Machine-learning estimates, not calculations

| Compound | Theory | Remark | Result |
|---|---|---|---|
| monoclinic Sr2B2O5 (101) deposited on rhombohedral RhF3 (01-12) | estimated r2SCAN+rVV10 | - | work of separation per unit area 0.89 J/m2 |
| Ca (001)–rock salt-type KCl (001) interface | estimated r2SCAN+rVV10 | this method failed a lab check: a work of adhesion's change between two substrates | interface separation energy 0.22 J/m2 |